Estimated by a model fitted to DFT

## ScB2 (10-11) on TaB (001)
surrogate r2SCAN+rVV10 results
work of separation: 6.57 J m-2

## Co2MnSn (110) on Mo2GaC (10-10)
surrogate r2SCAN+rVV10 results
work of separation: 2.66 J m-2

## Ti5Al2C3 (0001) on MgGeP2 (110)
surrogate r2SCAN+rVV10 results
remark: this method failed a lab check: work of separation
work of separation: 3.22 J m-2

## P63/mmc AlTi4N3(0001) on I-42m Cu2CdSnTe4(101)
surrogate r2SCAN+rVV10 results
remark: this method failed a lab check: work of separation
work of separation: 3.06 J m-2

## Rh2P (100) on Sb2S3 (101)
surrogate r2SCAN+rVV10 results
remark: this method failed a lab check: work of separation
work of separation: 2.9 J m-2

## Cu (110) on Ta (100)
surrogate r2SCAN+rVV10 results
work of separation: 4.06 J m-2

## tetragonal YSi2 (103) on ZnAs2 (010)
surrogate r2SCAN+rVV10 results
remark: this method failed a lab check: work of separation
work of separation: 0.69 J m-2

## hexagonal NbN (10-10) on RbH (110)
surrogate r2SCAN+rVV10 results
remark: this method failed a lab check: work of separation
work of separation: 0.61 J m-2

## I-4 Zr3Te(110) on P63/mcm Hf5Ge3(10-10)
surrogate r2SCAN+rVV10 results
work of separation: 3.76 J m-2

## Fm-3m ScSb(100) on I4/m Zr5Te4(110)
surrogate r2SCAN+rVV10 results
work of separation: 0.81 J m-2

## GdNbO4 (22-1) on Bi4O7 (010)
surrogate r2SCAN+rVV10 results
work of separation: 0.5 J m-2

## Mo2C (010) on bcc W (100)
surrogate r2SCAN+rVV10 results
work of separation: 5.5 J m-2

## Pd3S (110) on RbLaSe2 (10-14)
surrogate r2SCAN+rVV10 results
remark: this method failed a lab check: work of separation
work of separation: 1.25 J m-2

## P6/mmm TaB2(10-11) on R-3m BaTiF6(11-20)
surrogate r2SCAN+rVV10 results
remark: this method failed a lab check: work of separation
work of separation: 0.48 J m-2

## Li (110) on Pt2Te3 (0001)
surrogate r2SCAN+rVV10 results
work of separation: 1.5 J m-2

## Ba(110) on TiSi2(111) (C49 structure)
surrogate r2SCAN+rVV10 results
remark: this method has passed no lab check, and failed one on pairs that react
work of separation: 1.94 J m-2

## I41/amd Zr9S2(001) on Pnma NiSi(001)
surrogate r2SCAN+rVV10 results
work of separation: 4.52 J m-2

## Pt5Se4 (001) on ZnSnAs2 (110)
surrogate r2SCAN+rVV10 results
remark: this method failed a lab check: work of separation
work of separation: 0.87 J m-2

## TbZn (110) on TaSe3 (001)
surrogate r2SCAN+rVV10 results
work of separation: 2.07 J m-2

## DyH2 (110) on Ba2ZrS4 (001)
surrogate r2SCAN+rVV10 results
remark: this method failed a lab check: work of separation
work of separation: 0.88 J m-2

## Rh (001) in contact with C49-structured TiSi2 (111)
surrogate r2SCAN+rVV10 results
remark: this method has passed no lab check, and failed one on pairs that react
work of separation: 4.94 J m-2

## Cr (110) on NiS (02-21)
surrogate r2SCAN+rVV10 results
work of separation: 3.67 J m-2

## AlInAs2 (112) [zincblende (110)] on Sb2Se3 (100)
surrogate r2SCAN+rVV10 results
work of separation: 0.39 J m-2

## Nb (110) in contact with Ti-terminated PbTiO3 (100)
surrogate r2SCAN+rVV10 results
remark: this method failed a lab check: a work of adhesion's change between two substrates
work of separation: 2.52 J m-2